Estimates for ideal, clean interfaces

- rock-salt ThGe(100)/cubic titanium nickel tin (100): estimated r2SCAN+rVV10 (remark: this method failed a lab check: work of separation) W$_{sep}$ 2.85 J/m2
- I-42d ZnGeP2(100) on F-43m GaP(100): estimated r2SCAN+rVV10 W$_{sep}$ 2.47 J/m2
- orthorhombic copper monotelluride (001)/orthorhombic ZrPtGe(100): estimated r2SCAN+rVV10 W$_{sep}$ 2.25 J/m2
- hexagonal magnesium(0001)/rhombohedral trinickel diselenide (11-20): estimated r2SCAN+rVV10 W$_{sep}$ 2.38 J/m2
- hexagonal Nb$_{3}$S$_{4}$(10-10)/δ-TaNi$_{3}$(010): estimated r2SCAN+rVV10 W$_{sep}$ 2.6 J/m2
- P-3m1 Ti2O(0001) on P-3m1 Ba5Ta4O15(0001): estimated r2SCAN+rVV10 (remark: this method failed a lab check: work of separation) W$_{sep}$ 1.9 J/m2
- tetragonal dizirconium silicide (001)/orthorhombic ScAlN$_{2}$(010) [wurtzite (10-10)]: estimated r2SCAN+rVV10 (remark: this method failed a lab check: work of separation) W$_{sep}$ 2.24 J/m2
- orthorhombic cobalt digermanide (110)/hexagonal SrAg$_{5}$(10-10): estimated r2SCAN+rVV10 W$_{sep}$ 1.96 J/m2
- rock-salt niobium nitride (100)/trigonal Sb$_{2}$Te(0001): estimated r2SCAN+rVV10 W$_{sep}$ 0.82 J/m2
- hexagonal tantalum diboride (10-12)/rhombohedral Ca$_{2}$PI(10-14): estimated r2SCAN+rVV10 (remark: this method failed a lab check: work of separation) W$_{sep}$ 1.59 J/m2
- cubic ScPt$_{3}$(110)/cubic silicon(110): estimated r2SCAN+rVV10 (remark: this method failed a lab check: work of separation) W$_{sep}$ 4.25 J/m2
- Pm-3m ErMg(110) on Pnnm RuAs2(001): estimated r2SCAN+rVV10 (remark: this method failed a lab check: work of separation) W$_{sep}$ 3.36 J/m2
- P6/mmm Li3N(11-20) on Fm-3m PbS(100): estimated r2SCAN+rVV10 W$_{sep}$ 1.46 J/m2
- R-3m Bi(01-12) on Pm-3m Ti3AlC(100): estimated r2SCAN+rVV10 W$_{sep}$ 1.84 J/m2
- face-centered cubic lead(111)/rhombohedral yttrium oxyfluoride (0001): estimated r2SCAN+rVV10 (remark: this method failed a lab check: work of separation) W$_{sep}$ 0.29 J/m2
- tetragonal Hf$_{3}$Ge$_{2}$(110)/cubic LiZn(110): estimated r2SCAN+rVV10 W$_{sep}$ 2.63 J/m2